A machine-learned model estimated all of the following values to approximate the stated functional; they are not calculations or measurements. Some random noise has been added.

According to ML-predicted HSE06, the interstitial binding energy (relative to the existing neutral cluster and a distant neutral interstitial, positive if bound) for the complex formed when one Li atom in an interstitial position joins a cluster of two Ga substituted next to a vacancy in germanium equals 1.6 eV.
At the ML-predicted HSE06 level, the binding energy (drop in energy from two distant neutral defects to one neutral pair) for Be occupying one Si site in the first coordination shell of Li occupying one Si site in Si is 2.3 eV.
In the case of the F interstitial attached to a vacancy decorated with two B on adjacent substitutional sites in silicon (remark: all defects neutral), the stepwise interstitial binding energy from ML-predicted HSE06 is 3.4 eV.
For the Zn-on-Si substitution and one Sr atom in place of a host Si atom in adjacent positions in the SiGe, ordered as zinc blende (the real alloy is random) lattice, the pair dissociation energy (energy needed to split the neutral pair into isolated neutral defects) at the ML-predicted HSE06 level of theory is 0.7 eV.
Using ML-predicted HSE06, we find that the pair dissociation energy (energy needed to split the neutral pair into isolated neutral defects) for silicon containing one Au atom in an interstitial position and Y on the Si sublattice as nearest neighbours is about 2.8 eV.
System: a complex of the Ba_Si substitutional defect and one Hf atom in place of a host Si atom at nearest-neighbour separation in SiGe, ordered as zinc blende (the real alloy is random); functional: ML-predicted HSE06; binding energy (energy released when two neutral defects form a neutral pair): about 1.3 eV.
According to ML-predicted HSE06, the total binding energy (neutral cluster relative to all its separate neutral parts, positive if bound) for the vacancy-dopant cluster Sb3V in Ge equals about 4.2 eV.
In the case of the vacancy-centred In2Mg2V cluster in Ge, the total binding energy (neutral cluster relative to all its separate neutral parts, positive if bound) from ML-predicted HSE06 is 4.5 eV.
In the case of a defect pair in silicon with an interstitial F atom next to S on a host lattice site, the pair dissociation energy (energy needed to split the neutral pair into isolated neutral defects) from ML-predicted HSE06 is 2.09 eV.
In ML-predicted HSE06, the binding energy associated with Li at an interstitial site directly beside a single Sr atom replacing Si in SiGe (F-43m) (remark: all defects neutral) is 1.8 eV.
Question: For the 1NN complex of an interstitial Ta atom with the Hf_i defect in Ge, what is the binding energy (separated minus paired, all defects neutral) in ML-predicted HSE06? Answer: 1.6 eV.
If you need the association energy (energy released on pairing, with all species neutral) for the Zr interstitial as a nearest neighbour of one Co atom in an interstitial position in Si (Fd-3m), ML-predicted HSE06 gives about 1.4 eV.
